Estimates, from a fitted model

Columns: ML-estimated direct gap [electron volts]; ML-estimated formation enthalpy [eV/atom]
Zn3PN: 1.4, -0.23
AgBi0.85As0.15I4: 1.7, -0.34
yttrium holmium samarium oxide YHo0.7Sm0.3O3: 6.1, -3.90
nickel chromium tungsten oxide Ni0.88Cr0.12WO4: 2.8, -1.98
Ca3.6Sr0.4P6O19: 7.8, -2.94
barium zinc sulfide Ba0.9Zn0.1S: 3.3, -2.27
K2CuGa2 (P-3m1): 1.1, -0.15
Li0.1Ni0.9O: 3.8, -1.33